Values estimated by a neural network for materials that may not exist (not simulated directly).

When In7Pd2Sc in I4/mmm is calculated with ML-r²SCAN, the average acoustic velocity is 2.3 km/s. When La2Co6Te3Rh9 in P6/mmm is calculated with ML-r²SCAN, the figure of merit ρλ along the optimal transport axis is 16 ×10⁻¹⁶ Ω m². We ran ML-r²SCAN on Ga3LaCa2 in Cmmm and found that its imaginary part of the interband dielectric function at 3 eV is 8. We ran ML-r2SCAN+rVV10 on an antimony selenide (100)/disilicon dinitride oxide (110) stack and found that its shortest nearest-neighbor distance across the interface is 2.1 Å.